Output of a DFT surrogate for known or invented materials (not calculations)

K6IrPdIn (space group P312, #149); ML-r2SCAN; DOS at E_F 0.494 per eV per atom
MgAg (space group Pnma, #62); ML-r2SCAN; volume-normalized absorption cross section of a small nanosphere in water (400–700 nm) 13.5 μm²/μm³
Pb5Hf3Ti2O15 (space group Cm); ML-HSE06; mean atomic volume 13.7 Å³/atom
TiSb(TaO4)3 (space group R3c); ML-HSE06; optical birefringence 0.039
LiCrO2 (space group R-3m), (01-18) surface; ML-r²SCAN+U; estimated energy gap at the surface 2.20 eV
Ba7ZnIn4Se10 (space group R-3m, #166); ML-r²SCAN shifted to the HSE06 gap; refractive index in the long-wavelength limit 2.61
Ag3GaSn2 (space group Cmcm, #63); ML-r2SCAN; largest principal plasma frequency 6.77 eV
V4Fe3Ru2 (space group P-3m1, #164); ML-r2SCAN; mean atomic volume 12.7 Å³/atom
Zr5Ti15B2N12 (space group I4/mcm, #140); ML-r2SCAN; elastic stiffness constant C11 437 GPa
RbLaSeS (space group R3m); ML-r²SCAN+rVV10 shifted to the HSE06 gap; birefringence Δn at 589 nm 0.138
CuMn4V7O28 (space group P1, #1); ML-HSE06; estimated direct band gap 1.81 eV
Mn7Ru6 (space group P2, #3); ML-r2SCAN; resistivity × MFP, worst axis 38.9 ×10⁻¹⁶ Ω m²
La2ScAs3 (space group P-3m1, #164); ML-r2SCAN; width of the hyperbolic region 0.000 eV
SmAsS3 (space group Pnma, #62); ML-r²SCAN+rVV10 (remark: 4f levels left out); estimated V(∂E_g^dir/∂V) -0.03 eV
KCu11(PO4)4 (space group Cm); ML-r²SCAN shifted to the HSE06 gap; RI at 589 nm (along c) 2.11
NpSb2O6 (space group C2/m, #12); ML-r²SCAN+U; splitting between the top valence band and the next same-spin band 0.337 eV